Estimated by a model fitted to DFT

{"formula": "rhombohedral PtTe(0001) with a cubic V3Ge(100) overlayer", "xc": "ML-r2SCAN+rVV10", "work of interfacial separation [J/m2]": 2.1}
{"formula": "hexagonal Re(10-10) with a hexagonal Nd(0001) overlayer", "xc": "ML-r2SCAN+rVV10", "work of interfacial separation [J/m2]": 3.5}